Within ML-DFT-r2SCAN, Fe4Cu4B (space group P4/mcc) is found to have a K_0 of 166 GPa.